| Compound | Space group | Functional | Mean linear thermal expansion at 300 K by r2SCAN [10⁻⁶/K] |
|---|---|---|---|
| BaSBi | Pnma, no. 62 | ML-r²SCAN, quasi-harmonic to first order | 19 |
| AuPt<sub>2</sub>Zr | I4/mmm, no. 139 | ML-r²SCAN, quasi-harmonic to first order | 10 |